Machine-learning estimates, not calculations

Pbam Ti<sub>9</sub>Se<sub>2</sub>(100) on Pm-3m TmAu(110) by ML-r2SCAN+rVV10 => work of separation 2.83 J/m²
Pm-3m HfRu(100) on Im-3m V(100) by ML-r2SCAN+rVV10 => work of separation 5.39 J/m²
P6/mmm TaB<sub>2</sub>(10-11) on P6/mmm HfB<sub>2</sub>(10-11) by ML-r2SCAN+rVV10 => work of separation 5.65 J/m²
Pm-3m YZn(111) on P-3m1 BaMg2Sb2(0001) by ML-r2SCAN+rVV10 (remark: this method failed a lab check: work of separation) => work of separation 1.89 J/m²
film of Pt(001) on MoN(10−11) by ML-r2SCAN+rVV10 (remark: this method has passed no lab check, and failed one on pairs that react) => work of separation 3.66 J/m²
R-3 Mo<sub>3</sub>Te<sub>4</sub>(10-11) on P6<sub>3</sub>/mmc GaS(0001) by ML-r2SCAN+rVV10 (remark: this method failed a lab check: work of separation) => work of separation 0.21 J/m²
P2<sub>1</sub>/c NdPO<sub>4</sub>(010) on I4/mmm CaO<sub>2</sub>(001) by ML-r2SCAN+rVV10 => work of separation 0.52 J/m²
P2<sub>1</sub>/c MoO<sub>2</sub>(10-1) on R-3c Cr<sub>2</sub>O<sub>3</sub>(0001) by ML-r2SCAN+rVV10 (remark: this method failed a lab check: work of separation) => work of separation 1.03 J/m²